Surrogate-model predictions

We ran estimated hybrid DFT (HSE06) on the complex formed by Zn on the B site and Si on the B site in c-BAs and found that its E_bind for neutral defects (positive = bound) is 2.26 eV.
When the As–Si complex (As_{Te}–Si_{Te}) in sphalerite-type cadmium(II) telluride is calculated with ML-predicted hybrid DFT (HSE06), the E_bind for (As_{Te}-Si_{Te})^{3-} formed from As_{Te}^{-} + Si_{Te}^{2-} (positive = bound) is -0.39 eV.
We ran estimated hybrid DFT (HSE06) on the vacancy–Na complex (v_{O}–Na_{i}) in monoclinic hafnium(IV) oxide and found that its E_bind for Fermi energy at the conduction band edge (positive = bound) is 1.27 eV.
We ran surrogate hybrid DFT (HSE06) on Hf on Ga's site next to Mn on Ga's site in wurtzite GaN in P63mc (remark: shallow levels aren't counted) and found that its trap level E_t − E_v (+/0) is 1.2 eV.
We ran ML-hybrid DFT (HSE06) on the La–Si complex (La_{Sn}–Si_{Sn}) in tetragonal rutile tin(IV) oxide and found that its E_bind for (La_{Sn}-Si_{Sn})^{0} formed from La_{Sn}^{0} + Si_{Sn}^{0} (positive = bound) is 1.02 eV.
We ran ML-predicted hybrid DFT (HSE06) on the Ta–Cl complex (Ta_{Mo}–Cl_{i}) in 2H-moly disulfide (remark: shallow levels aren't counted) and found that its acceptor ionization energy (0/-) is 1.28 eV.
When the As–I complex (As_{Ge}–I_{O}) in rutile germanium(IV) oxide in P42/mnm is calculated with ML-estimated hybrid DFT (HSE06) (remark: shallow levels aren't counted), the trap level E_t − E_v (2+/0) is 2.89 eV.
We ran ML-predicted hybrid DFT (HSE06) on the Mg–Cu complex (Mg_{Sc}–Cu_{i}) in cubic scandium sesquioxide in Ia-3 and found that its E_bind for (Mg_{Sc}-Cu_{i})^{2+} formed from Mg_{Sc}^{0} + Cu_{i}^{2+} (positive = bound) is 0.97 eV.
When the Ba–Hf complex (Ba_{Si}–Hf_{Si}) in β-trisilicon tetranitride is calculated with surrogate hybrid DFT (HSE06), the E_bind for (Ba_{Si}-Hf_{Si})^{0} formed from Ba_{Si}^{0} + Hf_{Si}^{0} (positive = bound) is 0.79 eV.
When the Na–vacancy pair moving on the Al sublattice in Al2O3 (aluminum(III) oxide) in C2/m (θ-phase, -5 charge state) is calculated with surrogate DFT (r2SCAN), the migration barrier is 2.54 eV.
When K migration by the vacancy mechanism in SiC in P63mc (4H, on Si's site, paired with a vacancy of Si, charge -3) is calculated with surrogate DFT (r2SCAN), the migration barrier is 3.92 eV.
We ran surrogate DFT (r2SCAN) on the vanadium–vacancy pair moving on the N sublattice in TiN (titanium(III) nitride) in Fm-3m (rock-salt) and found that its migration barrier is 3.59 eV.
When the La–vacancy pair moving on the Ni sublattice in NiSi2 (nickel disilicide) in Fm-3m (fluorite-type) is calculated with surrogate DFT (r2SCAN), the migration barrier is 3.49 eV.
We ran surrogate hybrid DFT (HSE06) on the C–Zn complex (C_{La}–Zn_{La}) in hexagonal lanthanum sesquioxide and found that its E_bind for (C_{La}-Zn_{La})^{0} formed from C_{La}^{+} + Zn_{La}^{-} (positive = bound) is 0.78 eV.
We ran ML-hybrid DFT (HSE06) on the Ta–K complex (Ta_{Zr}–K_{i}) in m-zirconium(IV) oxide (remark: shallow levels aren't counted) and found that its trap level E_t − E_v (+/0) is 4.97 eV.
We ran ML-hybrid DFT (HSE06) on the Cl–Li complex (Cl_{O}–Li_{Mg}) in B1 magnesium monoxide and found that its E_bind for neutral defects (positive = bound) is 7.17 eV.